Neural-network predictions for possibly hypothetical materials (not first-principles results).

- Ir(111) (Fm-3m) on top of InP(111)B (F-43m): ML-r²SCAN+rVV10 with HSE06 band edges (remark: this method failed a lab check) electron Schottky barrier 0.46 eV
- Im-3m W(100) on I4/mmm Bi2O2Se(103): ML-r²SCAN+rVV10 with HSE06 band edges (remark: this method failed a lab check) electron Schottky barrier -0.46 eV
- CoAl(110) (Pm-3m) on top of InGaZnO4(11-20) (R3m): ML-r²SCAN+rVV10 with HSE06 band edges (remark: this method failed a lab check) electron Schottky barrier -0.06 eV
- WN(0001) (P-6m2) on top of NdSF(001) (P4/nmm): ML-r²SCAN+rVV10 with HSE06 band edges (remark: this method failed a lab check; 4f levels left out) electron Schottky barrier -0.21 eV
- Fd-3m LiGa(100) on R-3c TeO3(01-12): ML-r²SCAN+rVV10 with HSE06 band edges (remark: this method failed a lab check) electron Schottky barrier -0.21 eV
- R-3m Sb(01-15) on R-3m KDyS2(10-14): ML-r²SCAN+rVV10 with HSE06 band edges (remark: this method failed a lab check; 4f levels left out) electron Schottky barrier 1.65 eV
- Al(110) (Fm-3m) on top of MgTe2O5(010) (Pbcn): ML-r²SCAN+rVV10 with HSE06 band edges (remark: this method failed a lab check) electron Schottky barrier 1.30 eV
- CoSi2(111) (Fm-3m) on top of GeTe(111) (Fm-3m): ML-r²SCAN+rVV10 with HSE06 band edges (remark: this method failed a lab check) electron Schottky barrier 0.37 eV
- Ti8C5(01-12) (R-3m) on top of In2O3(110) (Ia-3): ML-r²SCAN+rVV10 with HSE06 band edges (remark: this method failed a lab check) electron Schottky barrier -0.47 eV
- Bi(0001) (R-3m) on top of PbTe(111) (Fm-3m), coincidence cell 2: ML-r²SCAN+rVV10 with HSE06 band edges (remark: this method failed a lab check) electron Schottky barrier 0.00 eV
- As(0001) (R-3m) on top of Ca3SnO(110) (Pm-3m): ML-r²SCAN+rVV10 with HSE06 band edges (remark: this method failed a lab check) electron Schottky barrier 0.67 eV
- MoB(001) (I41/amd) on top of CuInS2(110) (I-42d): ML-r²SCAN+rVV10 with HSE06 band edges (remark: this method failed a lab check) electron Schottky barrier 0.01 eV